crystal, symmetry, system, theory, remark, result
Fm-3m Al(111) on I222 Ag2BaSnSe4(001), -, -, ML-r²SCAN+rVV10 with HSE06 band edges, this method failed a lab check, φBn 0.70 eV
MgTiO3(0001) with a Rh(111) overlayer, -, -, ML-r²SCAN+rVV10, this method failed a lab check, work of separation 0.97 J/m2
Ni2CoSbO6, Pna2_1, (001) slab, ML-r²SCAN+U, -, specific surface energy 1.29 J/m2
hexagonal TaSi2(10-11) grown on cubic Cs2ZrCl6(111), -, -, ML-r²SCAN+rVV10, this method failed a lab check, work of separation 0.31 J/m2
Zn3Mo on amorphous HfO2, -, -, ML-r²SCAN, a learned potential made the glass; this method failed a lab check, WF_eff 3.81 eV
lanthanum chromate(V) (LaCrO4), I4_1/amd, -, ML-r²SCAN+U, -, electron effective mass 3.3 m_0
Rb3HgCa2F9, P-3m1, -, ML-HSE, -, estimated band gap 5.76 eV
"non-crystalline Zr71C16N13 (at.%, density 1.921 g/cm³)", -, -, ML-r²SCAN+rVV10, a learned potential made the glass, formation energy E_f -0.56 eV/atom